These calculated values have been blurred a little, so none is exact.

At the approximate HSE06 level, the migration barrier (along [0 1 0]) for molybdenum diffusing interstitially in rutile germanium dioxide (+5 charge state, unpaired electrons: 1) (remark: r2SCAN's barrier changed by +0.49 eV from the smaller supercell to the larger, so it may not be converged in the cell's size) is 2.87 eV.
Turning to Br_i at the Si0.5Ge0.5/Si(111) heterointerface (0.65×10¹⁴ per cm²) (remark: another sort of site lies lower; the alloy is an ordered stand-in), the approximate r2SCAN segregation energy (from the interior of Si0.5Ge0.5) amounts to 0.01 eV.
Property: transition level above valence band (-1/-2); system: a titanium–silicon defect pair (Ti_Hf–Si_Hf) in polar orthorhombic hafnium oxide (Pca21, #29); approximate HSE06 value: about 5.49 eV.
The short answer is that the approximate dielectric-dependent hybrid with spin–orbit coupling electron barrier from the first layer into the second for the SrSn0.75Hf0.25O3–Y0.5La0.5ScO3 heterointerface, (001) orientation, at the in-plane lattice constant of NdScO3 (remark: this method failed a lab check: barrier for electrons) is 1.2 eV.
The predicted segregation energy (from the interior of Si0.5Ge0.5) for the Si0.5Ge0.5/Si(001) heterojunction with Sb on an interfacial Ge or Si site (0.84×10¹⁴ per cm²) (remark: the alloy is an ordered stand-in), using approximate r2SCAN, is -0.05 eV.
The entry for B in Mo at 600 K records the approximate r2SCAN segregation energy at the deepest site as -3.91 eV.
For the transition level above valence band (-1/-2) for a gallium–aluminum defect pair (Ga_Sn–Al_Sn) in tetragonal rutile tin dioxide, the approximate r2SCAN value is about 0.7 eV.
In this work, the transition level above valence band (+1/0) for a vacancy–hafnium defect pair (V_O–Hf_Al) in rhombohedral lanthanum aluminate at the approximate r2SCAN level is about 4.11 eV.
Question: For a vacancy–tungsten defect pair (V_O–W_Hf) in baddeleyite-type hafnium oxide (remark: some electrons of W_Hf–v_O(-3) may be the host's own), what is the binding energy (positive if they attract) (W_Hf(-1) + v_O(-2) → W_Hf–v_O(-3)) in approximate r2SCAN? Answer: about 2.1 eV.
Note that the approximate HSE06 binding energy (positive if they attract) (between neutral defects) for a zinc–hafnium defect pair (Zn_In–Hf_In) in bixbyite indium oxide (Ia-3, #206) is about 1.88 eV.
In the case of an oxygen–hafnium defect pair (O_i–Hf_Ga) in beta-gallium oxide (C2/m, #12), the binding energy (positive if they attract) (Hf_Ga(+1) + O_i(-2) → Hf_Ga–O_i(-1)) from approximate PBE0 is about 2.31 eV.
Turning to a hydrogen–vacancy defect pair (H_i–V_O) in disilicon dinitride oxide (Cmc21, #36) (remark: the atom fills the vacancy), the approximate HSE06 metastable transition level above valence band (+1/0) amounts to about 3.94 eV.
Next is monoclinic Co2Al9 (101) on top of cubic V3Sn (111), where approximate r²SCAN+rVV10 puts the work of separation at 4.15 J/m².
In approximate HSE06 with spin–orbit coupling, the hole barrier from the first layer into the second associated with the Ga0.3125Al0.6875Sb–In0.8125Ga0.1875As0.8125Sb0.1875 heterointerface, (001) orientation, at the in-plane lattice constant of GaSb is about 0.03 eV.
Question: For the Ir Σ19(331) GB + P (interstitial, site 1), what is the segregation energy per defect in approximate LDA (VASP, on a learned potential's structure, mesh ang: 32)? Answer: -1.85 eV.
Q: What is the approximate r2SCAN segregation energy at the deepest site for copper containing dissolved hafnium at 600 kelvin? A: -0.75 eV.
Next is a zinc divacancy (V_Zn–V_Zn) in zinc-blende ZnS (remark: v_Zn–v_Zn(-4) is lower with its parts further apart; v_Zn–v_Zn(-4) may not be converged; v_Zn–v_Zn can rearrange into a lower defect), where approximate HSE06 puts the transition level above valence band (-3/-4) at 2.76 eV.
